| Compound | Space group | System | Method | Result |
|---|---|---|---|---|
| Fe$_7$CoTi$_6$Ir$_2$O$_{24}$ | P1, #1 | - | ML-HSE06, of the electrons alone, at long wavelengths | linear birefringence 0.088 |
| BaZnV2O7 | P21/c | - | ML-r²SCAN | C$_{66}$ 23.9 GPa |
| YHgZn$_2$Se$_4$ | I$\bar{4}$2m, #121 | - | ML-r²SCAN+rVV10 and r²SCAN | hole Fröhlich parameter α$_h$ 1.76 |
| FrNaMgSe$_2$ | I$\bar{4}$m2, #119 | - | ML-r²SCAN+rVV10 shifted to the HSE06 gap | threshold energy for direct absorption of 10 per micrometer 4.16 eV |
| Ce2AsTe | R-3m | - | ML-r²SCAN+rVV10 | C$_{13}$ 43 GPa |
| BaMgMnTe$_3$ | Cmcm, #63 | - | ML-r²SCAN+rVV10 and r²SCAN | polaron effective mass m$_p$* (holes) 1.04 m_0 |
| Mg2RhAsO6 | P1 | - | ML-r²SCAN+U and HSE06 | optical index n 2.09 |
| SrHfSnS5 | P21/c | (001) surface, from the bulk band edges | ML-r²SCAN | EA 4.73 eV |
| Co2Hf2NbN5 | P21/m | - | ML-r²SCAN | energy advantage of parallel spin alignment over the best alternative arrangement -33 meV per magnetic atom |
| SrCuAs(10$\bar{1}$0) with a LiI(100) overlayer, lattice match 3 | - | - | ML-r²SCAN+rVV10 | interfacial dipole energy -0.57 eV |
| Mg$_2$VAgHg$_4$S$_8$ | I$\bar{4}$2m, #121 | neutral S vacancy ($\mathrm{Vac_{S}}$) | ML-r²SCAN+rVV10 | vacancy-induced Δμ$_{tot}$ 0.004 μB |
| NiZrCr2O6 | R3 | - | ML-r²SCAN+U and HSE06 | max. longitudinal piezo coefficient e 0.77 C/m² |